These calculated values have been blurred a little, so none is exact

When a nearest-neighbor pair of an Y atom occupying a Hf site and substitutional N on the O sublattice in baddeleyite-type HfO2 is calculated with approximate HSE06 (remark: the host may rearrange around N_O–Y_Hf(+1)), the binding energy (positive if they attract) (N_O(+2) + Y_Hf(-1) → N_O–Y_Hf(+1)) is 0.47 eV.